TiZnAg2S4 in I-42m, T = 300 K
functional: ML-r²SCAN
median heat-carrier lifetime: 4.5 ps

SnRb8P4 in Fd-3m, T = 300 K
functional: ML-r²SCAN
median heat-carrier lifetime: 14.6 ps

Co4AlAgO8 in F-43m, T = 300 K
functional: ML-r²SCAN
median heat-carrier lifetime: 14.4 ps

Ba2Sr3Ce5O15 in C2221, at 300 K
functional: ML-r2SCAN+U
median heat-carrier lifetime: 5.1 ps

C14H15N5O4 in P-1, T = 300 K
functional: ML-r2SCAN+rVV10
median heat-carrier lifetime: 4.4 ps

In3AsO3 in Cm, T = 300 K
functional: ML-r2SCAN+rVV10
median heat-carrier lifetime: 10.6 ps

MgAg2GeTe2S2 in C2, T = 300 K
functional: ML-r²SCAN
median heat-carrier lifetime: 7.2 ps

MgCa2PAs in Cmc21, T = 300 K
functional: ML-r2SCAN+rVV10
median heat-carrier lifetime: 9.4 ps

SnAg2BaS4 in P3121, T = 300 K
functional: ML-r²SCAN
median heat-carrier lifetime: 12.0 ps

Na3Sr2WO6 in C2/m, at 300 K
functional: ML-r2SCAN+U
median heat-carrier lifetime: 8.2 ps

Ti2NaRa3Cs4O10 in P-1, T = 300 K
functional: ML-r²SCAN
median heat-carrier lifetime: 7.3 ps

TiZnHo2O6 in P21/c, T = 300 K
functional: ML-r²SCAN
median heat-carrier lifetime: 10.5 ps

LuNaF4 in I41/a, T = 300 K
functional: ML-r²SCAN
median heat-carrier lifetime: 4.9 ps

Hg2Tl2Mg2S7 in Pmn21, T = 300 K
functional: ML-r²SCAN
median heat-carrier lifetime: 8.0 ps

Tl2CuCaBa2F14 in C2/c, T = 300 K
functional: ML-r²SCAN
median heat-carrier lifetime: 4.9 ps

NaHTeO4 in P21/c, T = 300 K
functional: ML-r²SCAN
median heat-carrier lifetime: 6.3 ps

Al22Mg7O40 in Cm, T = 300 K
functional: ML-r²SCAN
median heat-carrier lifetime: 17.2 ps

PtSrTeO6 in P-31c, T = 300 K
functional: ML-r²SCAN
median heat-carrier lifetime: 15.3 ps

K2NaCu3F18 in P1, at 300 K
functional: ML-r²SCAN
median heat-carrier lifetime: 3.07 ps

Rb3SbS3 in P213, at 300 K
functional: ML-r2SCAN+rVV10
median heat-carrier lifetime: 7.1 ps

TiGe2PtF12 in P-1, at 300 K
functional: ML-r2SCAN+U
median heat-carrier lifetime: 3.64 ps

Au4ZnTiSrS8 in Pc, T = 300 K
functional: ML-r²SCAN
median heat-carrier lifetime: 5.7 ps

CoMnUO6 in C2/m, at 300 K
functional: ML-r2SCAN+U
median heat-carrier lifetime: 10.9 ps

V7Zn7CdPO28 in P212121, at 300 K
functional: ML-r²SCAN
median heat-carrier lifetime: 5.6 ps

CaMgSnSb2 in P-43m, at 300 K
functional: ML-r2SCAN+rVV10
median heat-carrier lifetime: 6.7 ps

ZnMgLu2O5 in R-3m, T = 300 K
functional: ML-r²SCAN
median heat-carrier lifetime: 20.2 ps

BeMgSe2 in I41/acd, T = 300 K
functional: ML-r²SCAN
median heat-carrier lifetime: 28.9 ps

Sr2CaLa2O6 in C2/m, T = 300 K
functional: ML-r2SCAN+U
median heat-carrier lifetime: 9.9 ps

SnTiHf9O21 in P21, T = 300 K
functional: ML-r²SCAN
median heat-carrier lifetime: 7.8 ps

RbZnTe2 in I-42d, T = 300 K
functional: ML-r2SCAN+rVV10
median heat-carrier lifetime: 7.3 ps

PbCu2InTiScS7 in I-42m, T = 300 K
functional: ML-r²SCAN
median heat-carrier lifetime: 4.3 ps

SnBiLaO6 in P-31c, T = 300 K
functional: ML-r²SCAN
median heat-carrier lifetime: 14.9 ps